# Approximate values from a learned model for known or invented materials

compound & space group & method & predicted band gap [eV] \\
\hline
Li$_2$Al$_2$GeO$_7$ & Cc & ML-r2SCAN meta-GGA & 4.0 \\
YSnWO$_6$ & Pna2$_1$ & ML-r²SCAN+U & 1.6 \\
Nb$_{16}$AlZn$_3$Fe$_{20}$ & P4/mmm & ML-r2SCAN meta-GGA & 0.0 \\
KNaZnIn$_3$Po$_4$Au & P2$_1$2$_1$2 & ML-r²SCAN+rVV10 & 0.2 \\
La3Pd2Sn7 & Cmmm & ML-r2SCAN meta-GGA & 0.0 \\
SbO$_2$F & P2$_1$/c & ML-r²SCAN+rVV10 & 2.2 \\
ZnAg8Si2 & C2/m & ML-r2SCAN meta-GGA & 0.0 \\
Rb$_2$LiBe$_2$BrF$_{12}$ & I4/mmm & ML-r2SCAN meta-GGA & 3.5 \\